Cu2HgSiTe2Se2 [C2], Ni-on-Cu substitution (NiCu), at the defect's most favorable μ limit by ML-r²SCAN+rVV10 with HSE06 band edges (remark: further charges may be stable) => defect formation energy with E_F halfway between the VBM and CBM 0.91 eV
GaBO3(10-11) [R-3c]/ZrS2(0001) [P-3m1] heterostructure by ML-r²SCAN+rVV10 with HSE06 band edges => valence band lineup (GaBO3 measured from ZrS2) -1.95 eV
schafarzikite-type MgSb2O4, Co-on-Mg substitution (CoMg) by ML-DD-RSH-CAM (remark: further charges may be stable) => (−1/0) thermodynamic transition level above the valence band edge 4.29 eV
Al2SnTe(101) slab [I-42d] by ML-DFT-r2SCAN => meta-GGA (r2SCAN) adsorption energy for *Cl -1.60 eV